Rough figures, taken from calculations and perturbed at random.

Note on the (C_O + Zr_Hf) complex in o-hafnia (Pca2₁): (3+/+) level relative to the valence band maximum with approximate DFT-HSE06 is 2.73 eV.
Within the approximate DFT-HSE06 approximation, the (2+/+) level relative to the valence band maximum for the (Cl_S + Re_Mo) complex in molybdenite (molybdenum disulphide) (P6₃/mmc) takes the value -0.02 eV.
The approximate DFT-r2SCAN value of the (3+/2+) level relative to the valence band maximum for C on Al's site next to Ga on Al's site in alpha-Al2O3 (R-3c) is about -0.71 eV.
Within approximate DFT-r2SCAN, the (+/-) level relative to the valence band maximum for Al on Mg's site next to B on Mg's site in MgO (Fm-3m) (remark: Al_Mg–B_Mg(-1) has rearranged away from the named sites; Al_Mg–B_Mg can rearrange into a lower defect) comes to about 4.90 eV.
According to approximate DFT-r2SCAN, the (+/0) level relative to the valence band maximum for the (Zr_In + Fᵢ) complex in bixbyite indium(III) oxide (Ia3̄) equals 0.0 eV.
The predicted (2+/+) level relative to the valence band maximum for Mg on Sc's site next to Si on Sc's site in cubic Sc2O3 (Ia-3), using approximate DFT-HSE06, is 1.27 eV.
We report the approximate PBE0 (4+/3+) level relative to the valence band maximum for the (N_O + N_O) complex in rutile germania (P4₂/mnm) (remark: the host may rearrange around N_O–N_O(+4)) as about 1.39 eV.
Property: (+/0) level relative to the valence band maximum; system: a vacancy of La next to interstitial H in rhombohedral LaAlO3 (R-3c) (remark: the host may rearrange around v_La–H_i(+1); the host may rearrange around v_La–H_i(0)); approximate PBE0 value: 0.67 eV.
Approximate DFT-r2SCAN puts the (0/2-) level relative to the valence band maximum for the (N_S + N_S) complex in 2H-molybdenum disulphide (remark: N_S–N_S(-2) has its parts in two layers) at 0.09 eV.
The approximate PBE0 data give the (2+/0) level relative to the valence band maximum for N on O's site next to interstitial H in monoclinic ZrO2 (P21/c) as 1.85 eV.
In approximate DFT-r2SCAN, the (2+/+) level relative to the valence band maximum associated with the (La_Hf + Ta_Hf) complex in orthorhombic hafnia (HfO₂) (Pca2₁) (remark: the host may rearrange around La_Hf–Ta_Hf(+2)) is -0.1 eV.
Approximate DFT-HSE06 puts the (5+/3+) level relative to the valence band maximum for the (Ti_Hf + Nᵢ) complex in monoclinic hafnia (P2₁/c) (remark: Ti_Hf–N_i(+5) may not be converged; Ti_Hf–N_i can rearrange into a lower defect) at about 0.3 eV.
Going by approximate DFT-HSE06, the (+/-) level relative to the valence band maximum for the (P_Te + V_Cd) complex in sphalerite-type cadmium telluride (remark: the host may rearrange around P_Te–v_Cd(+1); the host may rearrange around P_Te–v_Cd(-1); P_Te–v_Cd can rearrange into a lower defect) should be about 0.84 eV.
Entry for In on Sn's site next to In on Sn's site in alpha-SnO (P4/nmm): approximate DFT-HSE06 (0/-) level relative to the valence band maximum = about -0.4 eV.
[approximate PBE0] The (5+/4+) level relative to the valence band maximum for the (C_O + F_O) complex in orthorhombic hafnia (HfO₂) (Pca2₁) (remark: the host may rearrange around C_O–F_O(+5); C_O–F_O(+5) may not be converged) is 3.54 eV.
If you need the (0/-) level relative to the valence band maximum for the (Mn_Ga + P_N) complex in wurtzite gallium(III) nitride (P6₃mc), approximate DFT-r2SCAN gives about 2.24 eV.
Entry for Ba on Hf's site next to interstitial Cu in monoclinic HfO2 (P21/c): approximate DFT-r2SCAN (0/-) level relative to the valence band maximum = about 2.1 eV.
Density functional theory with approximate DFT-r2SCAN puts the (-/2-) level relative to the valence band maximum for the (Sc_Hf + Ti_Hf) complex in orthorhombic hafnia (HfO₂) (Pca2₁) at about 3.22 eV.
